Task: estimate the ML-r²SCAN shifted to the HSE06 gap + spin-orbit coupling result for Bi3 Mo1 O9 Sb1 (space group P2₁).
Answer: Abbe number V_d 15

Q: What does ML-r²SCAN+rVV10 give for C₁₁H₁₃PBr₅O₄ (space group P-1)?
A: The longitudinal speed of sound is 2.8 km/s.